Estimated by a model fitted to DFT

When the Sb_Sn-Cu_i complex in cassiterite (SnO2) is calculated with surrogate HSE06, the binding energy (positive if they attract) (Sb_Sn(+1) + Cu_i(+1) → Sb_Sn–Cu_i(+2)) is -0.29 eV. We ran estimated r2SCAN on Ga(Ir) diffusing via V(Ir) in fcc Ir and found that its activation energy for migration is 2.35 eV. When Be substituting for Mo next to the F_i defect in bulk 2H-MoS2 is calculated with ML-HSE06 (remark: shallow levels aren't counted), the transition level above valence band (-2/-3) is 1.2 eV. When a nearest-neighbor pair of Hf on the In site and a Cd_Ga substitution in crystalline InGaZnO4, with Ga and Zn ordered in rows is calculated with ML-predicted HSE06 (remark: shallow levels aren't counted), the (+1/0) level measured from the valence band maximum is 0.38 eV. We ran ML-HSE06 on a nearest-neighbor pair of Re at a Hf site and Re in place of one Hf atom in HfZrO4 (Pc) (an ordered alloy) and found that its binding energy for all-neutral constituents is 0.34 eV. When Y on Hf's site next to a vacancy of Hf in monoclinic HfO2 is calculated with ML-predicted HSE06 (remark: shallow levels aren't counted), the E(-1/-3) − E_VBM is 2.16 eV. When a single P atom replacing O with substitutional La on the Al site as its nearest neighbour in α-Al2O3 (R-3c) is calculated with estimated HSE06, the fixed-charge binding energy (q = +5) is 2.2 eV. When a nearest-neighbor pair of an extra, interstitial C atom and N at an O site in Cu2O (Pn-3m) is calculated with ML-HSE06, the complex binding energy for total charge -1 is 0.71 eV. We ran estimated HSE06 on the first-neighbour pair formed by one Ge atom in place of a host Si atom and one F atom in place of a host Si atom in diamond cubic Si (Fd-3m) (remark: shallow levels aren't counted) and found that its thermodynamic charge transition level (+3/+2) from the valence band is 0.05 eV. When the Zn_Ga-Cu_i complex in zinc-blende GaP is calculated with surrogate HSE06, the reaction energy gain for Zn_Ga(-1) + Cu_i(+1) → Zn_Ga–Cu_i(0) is 0.62 eV. When a complex of a Ga_Zr substitution and an In atom occupying a Zr site in monoclinic ZrO2 is calculated with estimated HSE06, the pair binding energy for a Fermi level at the conduction band's bottom is -0.02 eV. We ran ML-hybrid DFT (HSE06) on vanadium at an interstitial site adjacent to Li incorporated on the B sublattice in c-BN and found that its binding energy (positive if they attract) (between neutral defects) is 8.78 eV.